Estimated by a model fitted to DFT

ML-estimated r2SCAN+rVV10 predicts that the hexagonal YB<sub>2</sub>(10-11)/orthorhombic RuSb<sub>2</sub>(101) interface (remark: this method failed a lab check: work of separation) has a work per unit area to separate the interface into two free surfaces of 2.5 J m-2.
ML-estimated r2SCAN+rVV10 predicts that the orthorhombic HfSi(001)/cubic FeNi<sub>3</sub>(110) interface has a work per unit area to separate the interface into two free surfaces of 3.5 J m-2.
ML-estimated r2SCAN+rVV10 predicts that Fd-3m LuIr2(110) on P63/mmc V2GaC(10-10) has a work per unit area to separate the interface into two free surfaces of 2.9 J m-2.
ML-estimated r2SCAN+rVV10 gives the L10 MnPt(101)/B2 PrMg(100) interface a work per unit area to separate the interface into two free surfaces of 2.8 J m-2.
ML-estimated r2SCAN+rVV10 gives the cubic LaPt<sub>2</sub>(110)/orthorhombic Sr<sub>2</sub>Ta<sub>2</sub>O<sub>7</sub>(010) interface (remark: this method failed a lab check: work of separation) a work per unit area to separate the interface into two free surfaces of 1.4 J m-2.
ML-estimated r2SCAN+rVV10 predicts that Fm-3m TaC(100) on C2/m NbTe2(10-1) has a work per unit area to separate the interface into two free surfaces of 0.6 J m-2.
ML-estimated r2SCAN+rVV10 predicts that the cubic DyH<sub>2</sub>(110)/monoclinic LuTaO<sub>4</sub>(010) interface (remark: this method failed a lab check: work of separation) has a work per unit area to separate the interface into two free surfaces of 1.1 J m-2.
ML-estimated r2SCAN+rVV10 gives the orthorhombic Ir<sub>2</sub>Si(010)/cubic ThN(100) interface a work per unit area to separate the interface into two free surfaces of 3.2 J m-2.
ML-estimated r2SCAN+rVV10 predicts that Fm-3m Na2Te(110) on R-3m B(11-20) has a work per unit area to separate the interface into two free surfaces of 0.8 J m-2.
ML-estimated r2SCAN+rVV10 predicts that the hexagonal YGa<sub>2</sub>(10-11)/AlB2-type YSi<sub>2</sub>(10-11) interface has a work per unit area to separate the interface into two free surfaces of 2.2 J m-2.
ML-estimated r2SCAN+rVV10 predicts that P63/mmc NiSb(10-11) on F-43m ZnS(110) (remark: this method failed a lab check: work of separation) has a work per unit area to separate the interface into two free surfaces of 0.9 J m-2.
ML-estimated r2SCAN+rVV10 gives Rh(111) on Mg-terminated MgB<sub>2</sub>(0001) (aluminium diboride type) (remark: this method has passed no lab check, and failed one on pairs that react) a reversible work per unit area to separate the interface into two free surfaces of 3.9 J m-2.
ML-estimated r2SCAN+rVV10 gives the marcasite-type NiSb<sub>2</sub>(101)/CsCl-type TmTl(111) interface a work per unit area to separate the interface into two free surfaces of 2 J m-2.
ML-estimated r2SCAN+rVV10 gives the CrB-type NiB(010)/hexagonal AlB<sub>2</sub>(10-12) interface a work per unit area to separate the interface into two free surfaces of 3.1 J m-2.
ML-estimated r2SCAN+rVV10 predicts that P6/mmm TaB2(10-11) on P-3m1 TiSe2(0001) has a work per unit area to separate the interface into two free surfaces of 0.7 J m-2.
ML-estimated r2SCAN+rVV10 gives the cubic Li<sub>3</sub>Sb(111)/hexagonal SrAgP(10-10) interface a work per unit area to separate the interface into two free surfaces of 0.9 J m-2.
ML-estimated r2SCAN+rVV10 predicts that C2/m Ta2Te3(20-1) on Im-3m K(100) has a work per unit area to separate the interface into two free surfaces of 0.8 J m-2.
ML-estimated r2SCAN+rVV10 predicts that the L21 Co<sub>2</sub>MnAl(100)/tetragonal HfH<sub>2</sub>(101) interface has a work per unit area to separate the interface into two free surfaces of 3.4 J m-2.
ML-estimated r2SCAN+rVV10 predicts that the C15 NdPt<sub>2</sub>(100)/tetragonal Cr<sub>5</sub>B<sub>3</sub>(101) interface has a work per unit area to separate the interface into two free surfaces of 4.2 J m-2.
ML-estimated r2SCAN+rVV10 gives Fm-3m ZrN(100) on Pmc21 ScAlN2(110) [wurtzite (10-10)] (remark: this method failed a lab check: work of separation) a work per unit area to separate the interface into two free surfaces of 1.7 J m-2.
ML-estimated r2SCAN+rVV10 predicts that the rhombohedral KPrS<sub>2</sub>(0001)/orthorhombic BaCu<sub>2</sub>Se<sub>2</sub>(100) interface has a work per unit area to separate the interface into two free surfaces of 0.7 J m-2.
ML-estimated r2SCAN+rVV10 gives the tetragonal Hf<sub>3</sub>Si<sub>2</sub>(100)/orthorhombic Co<sub>2</sub>Si(100) interface a work per unit area to separate the interface into two free surfaces of 6 J m-2.
ML-estimated r2SCAN+rVV10 gives the hexagonal WB<sub>2</sub>(0001)/orthorhombic PtSi(100) interface a work per unit area to separate the interface into two free surfaces of 4.5 J m-2.
ML-estimated r2SCAN+rVV10 predicts that TiAl(101) on Si-terminated Mo<sub>5</sub>Si<sub>3</sub>(110) (W5Si3 type) (remark: this method has passed no lab check, and failed one on pairs that react) has a reversible work per unit area to separate the interface into two free surfaces of 3.4 J m-2.
ML-estimated r2SCAN+rVV10 predicts that I-42d CuInS2(110) on Fm-3m Li2S(110) has a work per unit area to separate the interface into two free surfaces of 1.2 J m-2.
ML-estimated r2SCAN+rVV10 gives the cubic V<sub>3</sub>Si(110)/cubic La(100) interface a work per unit area to separate the interface into two free surfaces of 3 J m-2.
ML-estimated r2SCAN+rVV10 predicts that Fm-3m PbS(110) on Cmcm InVO4(011) has a work per unit area to separate the interface into two free surfaces of 0.5 J m-2.
ML-estimated r2SCAN+rVV10 gives the rhombohedral RbPrSe<sub>2</sub>(10-14)/orthorhombic Ca<sub>3</sub>SiO(100) interface a work per unit area to separate the interface into two free surfaces of 0.7 J m-2.
ML-estimated r2SCAN+rVV10 gives the orthorhombic Pd<sub>7</sub>Se<sub>4</sub>(100)/orthorhombic ZrSi(010) interface a work per unit area to separate the interface into two free surfaces of 2.8 J m-2.
ML-estimated r2SCAN+rVV10 gives the A-type Nd<sub>2</sub>O<sub>3</sub>(0001)/hexagonal perovskite Ba<sub>5</sub>Nb<sub>4</sub>O<sub>15</sub>(0001) interface a work per unit area to separate the interface into two free surfaces of 0.8 J m-2.
ML-estimated r2SCAN+rVV10 predicts that Li(110) on NbN(001) (rock salt type) (remark: this method has passed no lab check, and failed one on pairs that react) has a reversible work per unit area to separate the interface into two free surfaces of 1.7 J m-2.
ML-estimated r2SCAN+rVV10 gives Pm-3n Mo3Ge(111) on Im-3m Na(110) a work per unit area to separate the interface into two free surfaces of 1.5 J m-2.